Estimated by a model fitted to DFT

Calculations on the Ca_Ga-Ni_i complex in CuAu-I ordered InGaAs2 (P-4m2) (an ordered alloy) with ML-estimated HSE06 (remark: shallow levels aren't counted) yield a 0/-1 level, VBM-referenced of 0.4 eV.
With ML-HSE06, we obtain for a nearest-neighbor pair of Hf on the C site and F on the C site in diamond (remark: shallow levels aren't counted) a transition level above valence band (-1/-2) of 4.35 eV.